Estimated by a model fitted to DFT

We ran surrogate r2SCAN+rVV10 on Mg(0001) on Li-ended LiAlO2(101) (γ-LiAlO2 structure) (remark: this method failed a lab check: a work of adhesion's change between two substrates) and found that its ideal work of separation (W_sep) is 0.59 J m-2.
We ran surrogate r2SCAN+rVV10 on tetragonal CdGeAs2(110) on top of tetragonal ZnSnAs2(110) and found that its separation work is 1.47 J m-2.
We ran surrogate r2SCAN+rVV10 on trigonal CaCd2P2(10-11) on top of rhombohedral RbTmO2(10-14) and found that its separation work is 0.65 J m-2.
We ran surrogate r2SCAN+rVV10 on hexagonal PdTe(10-10) on top of 3C-Ag(100) and found that its separation work is 1.46 J m-2.
When rhombohedral RbTmS2(10-14) on top of rhombohedral BaTiO3(11-20) is calculated with surrogate r2SCAN+rVV10, the separation work is 0.85 J m-2.
We ran surrogate r2SCAN+rVV10 on cubic TmMg(110) on top of tetragonal NbAs(103) and found that its separation work is 2.67 J m-2.
When rhombohedral NaScO2(10-14) on top of monoclinic MgV2O6(001) is calculated with surrogate r2SCAN+rVV10, the separation work is 1.05 J m-2.
When body-centered cubic W(100) on top of cubic MgSe2(110) is calculated with surrogate r2SCAN+rVV10 (remark: this method failed a lab check: work of separation), the separation work is 3.06 J m-2.
When full-Heusler Co2FeSi(100) on top of tetragonal Mo2N(001) is calculated with surrogate r2SCAN+rVV10, the separation work is 4.1 J m-2.
When cubic RuAl(111) on top of hexagonal WS2(0001) is calculated with surrogate r2SCAN+rVV10 (remark: this method failed a lab check: work of separation), the separation work is 1.38 J m-2.
When tetragonal Hf3Ge2(100) on top of rhombohedral PdCoO2(0001) is calculated with surrogate r2SCAN+rVV10, the separation work is 5.17 J m-2.
When hexagonal Ti(0001) on top of TiAl3-type NbGa3(112) is calculated with surrogate r2SCAN+rVV10, the separation work is 3.91 J m-2.
When monoclinic ZrO2(11-1) on top of orthorhombic Ag2GeS3(100) is calculated with surrogate r2SCAN+rVV10, the separation work is 0.38 J m-2.
We ran surrogate r2SCAN+rVV10 on hexagonal Re(0001) on top of tetragonal Ba2TiSi2O8(100) (remark: this method failed a lab check: work of separation) and found that its separation work is 0.97 J m-2.
When cubic LaRh2(110) on top of face-centered cubic Ac(100) is calculated with surrogate r2SCAN+rVV10, the separation work is 3.09 J m-2.
When Hf(0001) on MnP-type PdSi(111) is calculated with surrogate r2SCAN+rVV10 (remark: this method has passed no lab check, and failed one on pairs that react), the ideal work of separation (W_sep) is 3.98 J m-2.
When P6/mmm BaAg5(10-10) on Fd-3m TiW(100) [bcc (100)] is calculated with surrogate r2SCAN+rVV10, the separation work is 2.51 J m-2.
When orthorhombic CuTe(001) on top of orthorhombic Bi2TeO6(110) is calculated with surrogate r2SCAN+rVV10 (remark: this method failed a lab check: work of separation), the separation work is 0.33 J m-2.
When double perovskite Ca3WO6(10-1) on top of cubic CsPbF3(110) is calculated with surrogate r2SCAN+rVV10, the separation work is 0.97 J m-2.
When antifluorite Rh2P(100) on top of cubic GaAs(100) is calculated with surrogate r2SCAN+rVV10 (remark: this method failed a lab check: work of separation), the separation work is 3.69 J m-2.
We ran surrogate r2SCAN+rVV10 on Na(110) on Ta-ended TaN(0001) (ε-TaN structure) (remark: this method has passed no lab check, and failed one on pairs that react) and found that its ideal work of separation (W_sep) is 2.1 J m-2.
When cubic LaH2(111) on top of tetragonal SrMoO4(101) is calculated with surrogate r2SCAN+rVV10 (remark: this method failed a lab check: work of separation), the separation work is 0.76 J m-2.
We ran surrogate r2SCAN+rVV10 on cubic YPo(100) on top of C49 ZrSi2(010) and found that its separation work is 2.18 J m-2.
We ran surrogate r2SCAN+rVV10 on rutile-type IrO2(100) on top of hexagonal ZnS(10-10) [4H polytype] (remark: this method failed a lab check: work of separation) and found that its separation work is 0.93 J m-2.